Machine-learning estimates, not calculations

1. ZnSe(110)/RbTmS2(0001): surrogate r2SCAN+rVV10 work of separation 0.18 J/m²
2. P-3m1 Ni2In3(01-11) on Fd-3m TiW(110) [bcc (110)]: surrogate r2SCAN+rVV10 work of separation 3.2 J/m²
3. Nb3Te(100)/GdScO3(100): surrogate r2SCAN+rVV10 (remark: this method failed a lab check: work of separation) work of separation 1.89 J/m²
4. Dy(0001)/GaP(110): surrogate r2SCAN+rVV10 (remark: this method failed a lab check: work of separation) work of separation 2.52 J/m²
5. RuAl(110) on LiF(110) (rock salt structure): surrogate r2SCAN+rVV10 (remark: this method failed a lab check: a work of adhesion's change between two substrates) work of separation 0.69 J/m²
6. ZnF2(101)/PbO(100): surrogate r2SCAN+rVV10 work of separation 0.38 J/m²
7. Mo2C(110)–Cu3Au(111) interface: surrogate r2SCAN+rVV10 (remark: this method has passed no lab check, and failed one on pairs that react) work of separation 3.27 J/m²
8. I4/mcm Ir3Si(001) on Fm-3m Pd(100): surrogate r2SCAN+rVV10 work of separation 4.6 J/m²
9. Pnma Cr3C2(001) on P63/mmc Ru(0001): surrogate r2SCAN+rVV10 work of separation 5.28 J/m²
10. Ta2Se3(10-1)/Si(100): surrogate r2SCAN+rVV10 (remark: this method failed a lab check: work of separation) work of separation 0.94 J/m²
11. PtSe2(0001)/BaSnF6(01-12): surrogate r2SCAN+rVV10 (remark: this method failed a lab check: work of separation) work of separation 0.22 J/m²
12. ZrSiO4(100)/LuNiSb(110): surrogate r2SCAN+rVV10 work of separation 1.8 J/m²
13. Sb(0001)/Pt(110): surrogate r2SCAN+rVV10 work of separation 2.61 J/m²
14. R-3m CuGaO2(01-12) on F-43m InP(110): surrogate r2SCAN+rVV10 work of separation 0.64 J/m²
15. Cmcm BaPd(111) on P-3m1 Pr2O2Se(01-11): surrogate r2SCAN+rVV10 (remark: this method failed a lab check: work of separation) work of separation 0.82 J/m²
16. Cu3Au(100)/YF3(010): surrogate r2SCAN+rVV10 (remark: this method failed a lab check: work of separation) work of separation 0.44 J/m²
17. Nb(110) on NaF(001) (rock salt structure): surrogate r2SCAN+rVV10 (remark: this method failed a lab check: a work of adhesion's change between two substrates) work of separation 0.45 J/m²
18. Pd3Sn(110)/Ru5Si3(110): surrogate r2SCAN+rVV10 work of separation 4.21 J/m²
19. Ca3WO6(001)/cubic ZnS(110): surrogate r2SCAN+rVV10 work of separation 1.18 J/m²
20. Fm-3m LaMg3(100) on P21/c TaON(100): surrogate r2SCAN+rVV10 (remark: this method failed a lab check: work of separation) work of separation 2.33 J/m²
21. Nb5N6(0001)/TiRu(111): surrogate r2SCAN+rVV10 work of separation 4.04 J/m²
22. Mo3Si(111)/Ho(0001): surrogate r2SCAN+rVV10 work of separation 3.82 J/m²
23. Pt3Ge(101)/Sb(0001): surrogate r2SCAN+rVV10 work of separation 1.47 J/m²
24. Ta(110)/IrO2(100): surrogate r2SCAN+rVV10 work of separation 5.55 J/m²
25. W(110) on CaWO4(112) (scheelite structure): surrogate r2SCAN+rVV10 (remark: this method failed a lab check: a work of adhesion's change between two substrates) work of separation 1.21 J/m²
26. Pd(111) on Sr-ended SrVO3(001) (cubic perovskite structure): surrogate r2SCAN+rVV10 (remark: this method has passed no lab check, and failed one on pairs that react) work of separation 1.5 J/m²
27. TaNi2(112)/CoPt(100): surrogate r2SCAN+rVV10 work of separation 4.98 J/m²
28. TiN(110)–CuPd(110) interface: surrogate r2SCAN+rVV10 (remark: this method has passed no lab check, and failed one on pairs that react) work of separation 3.28 J/m²
29. Fm-3m GeTe(110) on Im-3 IrAs3(110): surrogate r2SCAN+rVV10 work of separation 1.31 J/m²
30. Fm-3m TiN(100) on Fm-3m MgS(100): surrogate r2SCAN+rVV10 (remark: this method failed a lab check: work of separation) work of separation 0.59 J/m²
31. Os(10-11)/Zn(0001): surrogate r2SCAN+rVV10 work of separation 3.93 J/m²
32. Fm-3m NdSe(100) on Pnma BaCl2(100): surrogate r2SCAN+rVV10 (remark: this method failed a lab check: work of separation) work of separation 0.59 J/m²